| compound | symmetry | system | functional | formation enthalpy [eV] |
|---|---|---|---|---|
| Ca4Fe6O12Te | I-43m | neutral Te vacancy, Te-rich | ML-r2SCAN | 2.98 |
| Ta3O8 | Pmma | neutral O vacancy, O-rich | ML-r2SCAN+U | -0.10 |
| orthorhombic Y<sub>3</sub>Al<sub>2</sub>Ni<sub>2</sub> | Immm, no. 71 | neutral point defect V<sub>Ni</sub>, under nickel-rich conditions | ML-r2SCAN | 1.31 |
| monoclinic HfSc<sub>4</sub>Ti<sub>7</sub>O<sub>22</sub> | C2/m, no. 12 | neutral point defect V<sub>O</sub>, under oxygen-rich conditions | ML-r2SCAN | 5.36 |
| Hf4BN2 | Imma | neutral B vacancy, B-rich | ML-r2SCAN | 2.29 |
| trigonal As<sub>37</sub>C<sub>35</sub> | P3m1, no. 156 | neutral point defect V<sub>As</sub>, under arsenic-rich conditions | ML-r2SCAN | 0.27 |
| tetragonal Ba<sub>3</sub>Nb<sub>2</sub>Si<sub>4</sub>O<sub>16</sub> | P4/mmm, no. 123 | neutral point defect V<sub>Ba</sub>, under barium-rich conditions | ML-r2SCAN | 10.94 |
| orthorhombic Ag<sub>2</sub>SrGaF<sub>7</sub> | Imma, no. 74 | neutral point defect V<sub>F</sub>, under fluorine-rich conditions | ML-r2SCAN | 4.27 |
| rhombohedral LaNi<sub>3</sub>Hg<sub>6</sub>PdPb<sub>2</sub> | R-3m, no. 166 | neutral point defect V<sub>Pb</sub>, under lead-rich conditions | ML-r2SCAN | 0.97 |
| tetragonal Pd<sub>2</sub>Ir<sub>5</sub>GeB<sub>2</sub> | P4/mbm, no. 127 | neutral point defect V<sub>B</sub>, under boron-rich conditions | ML-r2SCAN | 0.96 |
| tetragonal AgCu<sub>2</sub>BiTe<sub>4</sub> | I-42m, no. 121 | neutral point defect V<sub>Te</sub>, under tellurium-rich conditions | ML-r2SCAN+rVV10 | 1.05 |
| AgCd2GaS4 | I-42m | neutral Ag vacancy, Ag-rich | ML-r2SCAN | 1.31 |
| monoclinic Fe<sub>3</sub>CrMo<sub>2</sub>O<sub>12</sub> | C2/m, no. 12 | neutral point defect V<sub>O</sub>, under oxygen-rich conditions | ML-r2SCAN+U | 3.46 |
| tetragonal Hf<sub>4</sub>Ga<sub>5</sub>Al | P4/m, no. 83 | neutral point defect V<sub>Ga</sub>, under gallium-rich conditions | ML-r2SCAN | 1.72 |
| rhombohedral FrK<sub>2</sub>Ag<sub>3</sub>As<sub>2</sub> | R-3m, no. 166 | neutral point defect V<sub>Ag</sub>, under silver-rich conditions | ML-r2SCAN+rVV10 | 1.33 |
| hexagonal Ti<sub>3</sub>IrPtIn<sub>3</sub> | P-6, no. 174 | neutral point defect V<sub>Pt</sub>, under platinum-rich conditions | ML-r2SCAN | 2.77 |